Rough figures, taken from calculations and perturbed at random.

For the (-3/-4) defect level above the top of the valence band for a pair made of a Mg atom occupying an Al lattice site and an Al monovacancy in AlN (remark: Mg_Al–v_Al(-4) may not be converged; Mg_Al–v_Al can rearrange into a lower defect), the approximate HSE06 hybrid DFT value is about 2.97 eV.
Applied to the fluorine interstitial at the interface between In0.5Al0.5As and the InP(001) substrate (1.43×10¹⁴ atoms/cm²), approximate HSE06 hybrid DFT gives the interface segregation energy with respect to a bulk-like site in In0.5Al0.5As as about 0.1 eV.
For a system consisting of Ge on (001)-oriented Si0.25Ge0.75 with Tl occupying Ge or Si lattice sites at the interface (0.79×10¹⁴ atoms/cm²) (remark: the alloy is an ordered stand-in), the approximate r2SCAN meta-GGA E_seg (from bulk Ge) is about 0.12 eV.
According to approximate HSE06 hybrid DFT, the binding energy (isolated defects minus complex) for neutral defects for a beryllium divacancy in wurtzite BeO (remark: v_Be–v_Be can rearrange into a lower defect) equals about 1.05 eV.
The table lists the approximate HSE06 hybrid DFT barrier to long-range migration in three dimensions for migration of the Be interstitial in Si (doubly positive) (remark: The lowest form's or the saddle's largest moves, in the smaller cell and then in HSE06, add up to over 0.8 Å, so HSE06's value is less sure) as 0.35 eV.
The approximate r2SCAN meta-GGA prediction for the upper bound on the 3D migration barrier of migration of the Co interstitial in bulk 2H-WSe2 (P63/mmc, net charge 0, unpaired electrons: 1) (remark: At the lowest form or the saddle a carrier is only weakly bound, and spreads over much of the supercell) is 2.15 eV.
For the upper bound on the 3D migration barrier for migration of the Fe interstitial in rutile GeO2 (P42/mnm, doubly positive) (remark: At the highest saddle the closed shell isn't the lowest electronic state; If the spin changes on the way, to 4 unpaired electrons, the barrier in r2SCAN could be as low as 0.62 eV; If the spin changes on the way, to 2 unpaired electrons, the barrier in r2SCAN in the smaller cell could be as low as 1.18 eV), the approximate r2SCAN meta-GGA value is 3.02 eV.
Here the ΔE_c (antimonene relative to BiOBr) for antimonene on BiOBr (remark: unreliable, as it has next to no gap) is given by approximate r²SCAN+rVV10 with HSE06 band edges as about 1.6 eV.
Note that the approximate r²SCAN+rVV10 with HSE06 band edges ΔE_c (PbZrO3 relative to BaMoO4) for tetragonal BaMoO4(101) covered by antiferroelectric PbZrO3(011) is -0.95 eV.
In this work, the binding energy (isolated defects minus complex) for E_F = E_v + E_g/2 for Mg on Hf's site next to N on O's site in HfO2 (Pca21) at the approximate HSE06 hybrid DFT level is -0.52 eV.
Entry for Al on La's site next to N on O's site in hexagonal La2O3 (P-3m1): approximate PBE0 (+2/-1) defect level above the top of the valence band = 2.99 eV.
Estimated interface segregation energy with respect to a bulk-like site in InP for O substituting for As or P at the In0.5Ga0.5As/InP(001) interface (0.72×10¹⁴ atoms/cm²) (approximate r2SCAN meta-GGA): about 0.0 eV.
Approximate HSE06 hybrid DFT puts the binding energy (isolated defects minus complex) for Hf_Al^{+1} + O_i^{0} ⇌ (Hf_Al-O_i)^{+1} for a pair made of a Hf atom occupying an Al lattice site and interstitial O in alpha-Al2O3 at about 0.65 eV.
Question: For a pair made of a F atom occupying an O lattice site and an O monovacancy in Si2N2O (Cmc21), what is the metastable (+2/+1) defect level below the bottom of the conduction band in approximate HSE06 hybrid DFT? Answer: about 5.66 eV.
